- TaCo4Ag4 intermetallic in I4/mmm: ML-r²SCAN Fermi-level spin polarization magnitude 10.4 %